Predictions of a model fitted to DFT for possibly hypothetical materials:

Compound; Symmetry; Theory; 589 nm refractive index
RbBa₂La₄HfAg₃Te₁₂; P4̄3m, no. 215; ML-r²SCAN+rVV10 shifted to the HSE06 gap; 3.3
C₁₂H₂₂BN; P2₁, no. 4; ML-r²SCAN+rVV10 shifted to the HSE06 gap; 1.7
CsAgPbCl₆; P312, no. 149; ML-r²SCAN shifted to the HSE06 gap; 1.9
MgIn₂(BO₃)₂; P1̄, no. 2; ML-r²SCAN shifted to the HSE06 gap; 2.0
Sr₄N₂HCl; R3̄m, no. 166; ML-r²SCAN shifted to the HSE06 gap; 2.3
C₁₆H₁₄MgN₂O₄; C2/c, no. 15; ML-r²SCAN+rVV10 shifted to the HSE06 gap; 1.8
Sr₃InBP₂S₁₁; P6₃, no. 173; ML-r²SCAN+rVV10 shifted to the HSE06 gap; 2.3
Na₂SbBr₅; C2, no. 5; ML-r²SCAN+rVV10 shifted to the HSE06 gap; 2.2
Na₂SnTe₄; Pnma, no. 62; ML-r²SCAN+rVV10 shifted to the HSE06 gap; 3.7
SrHfSnS₅; P2₁/c, no. 14; ML-r²SCAN shifted to the HSE06 gap + spin-orbit coupling; 2.9
Al2VTe4; R-3m; ML-r²SCAN+rVV10 shifted to the HSE06 gap; 3.0
KHg₂InS₄; I222, no. 23; ML-r²SCAN+rVV10 shifted to the HSE06 gap; 2.5